Output of a DFT surrogate for known or invented materials (not first-principles results):

Within ML-r2SCAN+rVV10, P-6m2 InSe(0001) on Cc Cu2GeS3(010) (remark: this method failed a lab check) is found to have a separation work of 0.22 J m⁻².

Within ML-r2SCAN+rVV10, Al(100) deposited on NbSb2(20-1) (remark: this method failed a lab check) is found to have a separation work of 1.47 J m⁻².